UC10O2Ge2H10At4 [P-1] by ML-r2SCAN+rVV10 -> mh* 2.20 m0
monoclinic ZnAg2GeSe3S [Cm] by ML-r2SCAN+rVV10 -> mh* 0.64 m0
orthorhombic YPu2In3Fe2O16 [Cmmm] by ML-r2SCAN+U -> mh* 2.58 m0
triclinic CaAuF5 [P-1] by ML-r²SCAN -> mh* 5.9 m0
monoclinic Cs4KNa9Br14 [C2/m] by ML-r2SCAN+rVV10 -> mh* 3.5 m0
CuGa2VN4 [I-42m] by ML-r²SCAN -> mh* 1.61 m0
orthorhombic KP(NO3)F3 [Pbca] by ML-r²SCAN -> mh* 23.9 m0
trigonal InIrW2O8 [P-3m1] by ML-r2SCAN+U -> mh* 3.3 m0
trigonal Mg2In2Te5 [P-3m1] by ML-r2SCAN+rVV10 -> mh* 1.24 m0
trigonal BaThCl6 [P-31c] by ML-r2SCAN+rVV10 -> mh* 6.4 m0
trigonal Na3Fe2Cl9 [P-3m1] by ML-r2SCAN+U+rVV10 -> mh* 2.45 m0
C2H8AgClN2O4 [P21/c] by ML-r2SCAN+rVV10 -> mh* 4.1 m0
triclinic B28H20N2O4 [P-1] by ML-r2SCAN+rVV10 -> mh* 10.0 m0
monoclinic BaLaAlS4 [P21/m] by ML-r2SCAN+rVV10 -> mh* 0.77 m0
trigonal Li2CeCuBi2 [P-3m1] by ML-r²SCAN -> mh* 0.42 m0
tetragonal PbBeBr4 [I41/amd] by ML-r2SCAN+rVV10 -> mh* 1.51 m0
CsNbV2O8 [P21/m] by ML-r²SCAN -> mh* 8.9 m0
trigonal Cs3In2F9 [P-3m1] by ML-r²SCAN -> mh* 14.0 m0
triclinic C16H11ZrO [P-1] by ML-r2SCAN+rVV10 -> mh* 7.8 m0
monoclinic Na2GeO2(OH)2·5H2O [P21] by ML-r2SCAN+rVV10 -> mh* 21.9 m0
tetragonal Sr2CoAsO6 [I4/mmm] by ML-r2SCAN+U -> mh* 1.57 m0
monoclinic CsMgZnBr5 [C2/c] by ML-r2SCAN+rVV10 -> mh* 2.87 m0
MnCr2Ti3(PO4)6 [P-4] by ML-r2SCAN+U -> mh* 19.9 m0
cubic Cs2LiSbF6 [Fm-3m] by ML-r²SCAN -> mh* 4.0 m0